Estimates, from a fitted model

# ML-estimated band-gap energy [eV]; ML-estimated melting temperature T_m [kelvins]; ML-estimated Young modulus [GPa]
NaAlMo₂S₈ is 2.09 973 27.3
CaNi0.1Se0.9 is 2.68 1981 78
Ge0.4Ba0.6Sb2Te4 is 0.42 894 44.9
Zn₀.₉₅Ga₀.₀₅P₀.₀₆Se₀.₉₄ is 2.43 1595 75
Al₀.₃₇Ga₀.₆₃As is 1.92 1478 109
CaGe₀.₈Pb₀.₂O₃ is 3.59 1613 175
trigonal Gd₁.₉₉Eu₀.₀₁O₂Se (P3̄m1, no. 164) is 3.66 2315 148
Ag₀.₈₅Cu₀.₁₅GaTe₂ is 1.27 991 49.8
Nd₁.₉₅Eu₀.₀₅O₃ is 4.91 2438 140
Zn₀.₆₉Cd₂.₃₁P₂ is 0.82 1106 68
LuScFe₂Se₆ is 0.51 1376 68
B₄H₁₆F₀.₁₆N₁.₈₄O₁₁ is 6.50 522 33.3
K2S7Sc4 is 2.36 1719 81
Fe0.95Ir0.05Si2 is 0.65 1586 288
BiSeCl is 1.52 804 32.3
AgScSSe is 1.64 1382 65
Na₂Mn₀.₁₅Mo₀.₈₅O₄ is 2.82 1064 59
K₀.₂Tl₀.₈HgI₃ is 2.33 525 16.9
GeS₀.₃₁Se₀.₆₉ is 1.30 864 49.2
Cu0.87Mn1.13O2 is 1.81 1549 109
CaTiO₀.₂₇S₂.₇₃ is 0.91 1397 91
trigonal Cs₃Sb₁.₈₁Bi₀.₁₉Cl₉ (P321, no. 150) is 2.86 856 17.7
MoWCrErO₈ is 1.39 1785 202
ordered Al₀.₇₅In₁.₂₅S₃ is 2.72 1247 55